Surrogate-model predictions for materials that may not exist.

Crystal  Symmetry  System  Theory  Remark  Result
P-3m1 BaMg2Sb2(0001) on I41/amd SrCu2O2(101)  -  -  ML-r2SCAN+rVV10 with HSE06 band edges  -  E_v(BaMg2Sb2) - E_v(SrCu2O2) 1.66 eV
CdGa2O4  Fd-3m  H interstitial  an ML model of the study of a defect (r2SCAN, against HSE06's band edges)  further charges may be stable  ΔH_f of the defect at E_F = E_VBM + E_g/2 in its most favorable growth limit 0.21 eV
Ba2GdO3Br  P4/nmm  -  ML-r2SCAN meta-GGA  -  hole eff. mass 2.10 m_0
orthorhombic BiInO3 (010) with a fcc Pd (110) overlayer  -  -  ML-r2SCAN+rVV10 with HSE06 band edges  this method failed a lab check  electron Schottky barrier 2.09 eV
Ca3V4Fe3Co2As12  Pnma  -  ML-r2SCAN meta-GGA  -  formation enthalpy -0.57 eV per atom
VSi28C3  I-43m  -  ML-r2SCAN meta-GGA  -  compression modulus 105 GPa
Fm-3m Pt(111) on Ia-3 Lu2O3(110)  -  -  ML-r2SCAN+rVV10  this method failed a lab check  separation work 1.64 J m-2
K2Re2Ge3O4F16  P-42_1m  -  ML-r2SCAN+rVV10  -  predicted bandgap energy 1.27 eV
amorphous Hf36Ti24Nb20Zr20 oxide  -  -  ML-r2SCAN meta-GGA  a learned potential made the glass  static k value 22.7
cubic CsCl (110) with a cubic Fe (100) overlayer  -  -  ML-r2SCAN+rVV10 with HSE06 band edges  this method failed a lab check  electron Schottky barrier 1.98 eV
Ho2Ga3Ge5  Ibam  -  ML-r2SCAN meta-GGA  -  Drude plasma frequency 4.58 eV
non-crystalline Si27.8Ca6.7Al5.2O41N19.3  -  -  ML-r2SCAN with HSE06's shift  a learned potential made the glass; this method failed a lab check  predicted optical gap E_opt from Tauc extrapolation 5.47 eV
Ca4MoN4 (0 0 1) surface  P2_1/c  from the bulk band edges  ML-r2SCAN meta-GGA  -  ionisation energy 2.52 eV
Cs2Ce2S5  Cmce  -  ML-r2SCAN+rVV10  -  hole eff. mass 1.69 m_0
Ba0.5Pb0.5HfO3/LaScO3 on PbSnO3(001)  -  -  an ML model of a dielectric-dependent hybrid+SOC  this method failed a lab check  E_v(Ba0.5Pb0.5HfO3) - E_v(LaScO3) 0.47 eV
PdSn/Ga2AsSb (001) metal-semiconductor junction  -  -  ML-r2SCAN meta-GGA  -  interface energy 0.67 J m-2
weberite-type Ca2Sb2O7  -  substitutional La on the Ca site, in the growth limit that most favours this defect  ML-r2SCAN with HSE06 band edges  further charges may be stable  energy of defect formation with the Fermi level at the gap centre -1.14 eV
non-crystalline Si18.8Ta8.5Al8.1O51.7N12.9  -  -  ML-HSE06 hybrid DFT  a learned potential made the glass  predicted electronic band gap taking tail states into account 3.77 eV
SrO3 (1 0 1) surface  P-42_1m  from the bulk band edges  ML-r2SCAN+rVV10  -  ionisation energy 4.54 eV
BaGeTe3  C2/c  -  ML-r2SCAN and r2SCAN+rVV10  -  total (electronic + ionic) dielectric constant 16.8
BaCuP2 (1 7 0) surface  Cmcm  -  ML-r2SCAN meta-GGA  -  r2SCAN-calculated adsorption energy E_ads for OH -1.19 eV
GaAs0.3125P0.5Sb0.1875/Si0.21875Ge0.78125 (substrate: GaP(001))  -  -  ML-HSE06+SOC  this method failed a lab check  E_c(Si0.21875Ge0.78125) - E_c(GaAs0.3125P0.5Sb0.1875) -0.21 eV
tetragonal AgGaSe2 (110) with a hexagonal BaAg5 (0001) overlayer  -  -  ML-r2SCAN+rVV10 with HSE06 band edges  this method failed a lab check  electron Schottky barrier 0.29 eV
LaAl0.75Y0.25O3/LaGaO3 (substrate: SrSn0.5Ti0.5O3(001))  -  -  an ML model of a dielectric-dependent hybrid+SOC  this method failed a lab check  E_c(LaGaO3) - E_c(LaAl0.75Y0.25O3) -0.69 eV
SrPdWO6  P312  T = 300 K  ML-r2SCAN meta-GGA  -  κ_L (isotopically pure) 4.7 W/m-K
Al0.8125Ga0.1875As/In0.25Al0.1875Ga0.5625As (substrate: GaAs(110))  -  -  ML-HSE06+SOC  this method failed a lab check  E_c(In0.25Al0.1875Ga0.5625As) - E_c(Al0.8125Ga0.1875As) -0.19 eV
Sn (100)–NaTaO3 (001) interface  -  -  ML-r2SCAN+rVV10 with HSE06 band edges  -  electron Schottky barrier 0.07 eV
In0.375Ga0.625As0.8125Sb0.1875/In0.25Al0.75As on InP(001)  -  -  ML-HSE06+SOC  this method failed a lab check  E_c(In0.25Al0.75As) - E_c(In0.375Ga0.625As0.8125Sb0.1875) 0.74 eV
trigonal CaZn2As2 (0001) with a WC-type MoP (0001) overlayer  -  -  ML-r2SCAN+rVV10 with HSE06 band edges  this method failed a lab check  electron Schottky barrier 0.58 eV
ScMg2Pt2  Pmmn  Pt/Mg site exchange, charge: 0  ML-r2SCAN meta-GGA  -  formation energy of a close antisite pair 1.91 eV
GaTi2VO8  P2/c  -  ML-HSE06 hybrid DFT  -  predicted bandgap energy 3.18 eV
YNiGa5 (1 1 2) surface  P4/mmm  -  ML-RPBE  -  OOH adsorption energy using the revised PBE functional of Hammer, Hansen and Nørskov 2.73 eV